Surrogate-model predictions

With estimated r2SCAN+rVV10, we obtain for MgS(100)/SnO2(110) a work of separation W_sep of 0.82 J/m².
With estimated r2SCAN+rVV10, we obtain for Fm-3m Rh(111) on P63/mmc MoTe2(0001) (remark: this method failed a lab check: work of separation) a work of separation W_sep of 1.65 J/m².
Calculations on Tc(0001)/YbIn(110) with estimated r2SCAN+rVV10 yield a work of separation W_sep of 3.08 J/m².
With estimated r2SCAN+rVV10, we obtain for HoMg(100)/CoSn2(110) a work of separation W_sep of 2.91 J/m².
With estimated r2SCAN+rVV10, we obtain for NbIr(100)/Rb2Se(110) (remark: this method failed a lab check: work of separation) a work of separation W_sep of 1.31 J/m².
Calculations on SrBi2Ta2O9(100)/CaS(100) with estimated r2SCAN+rVV10 yield a work of separation W_sep of 1.16 J/m².
With estimated r2SCAN+rVV10, we obtain for Sn(110)/PbS(111) (remark: this method failed a lab check: work of separation) a work of separation W_sep of 0.53 J/m².
With estimated r2SCAN+rVV10, we obtain for WO3(−101) (monoclinic tungsten trioxide type) with a Pd(111) overlayer (remark: this method failed a lab check: a work of adhesion's change between two substrates) a work of separation W_sep of 0.58 J/m².